Surrogate-model predictions

{"formula": "α-Al2O3", "case": "nearest-neighbor pair of Zn on the Al site and Be replacing an Al atom", "xc": "ML-estimated HSE06", "defect-pair binding energy for Be_Al(+1) + Zn_Al(+1) → Be_Al–Zn_Al(+2) [eV]": 0.13}
{"formula": "C-type Y2O3", "case": "nearest-neighbor pair of a Na interstitial and a Zr_Y substitution", "xc": "ML-predicted HSE06", "binding energy (positive if they attract) (Zr_Y(0) + Na_i(+1) → Zr_Y–Na_i(+1)) [eV]": 0.21}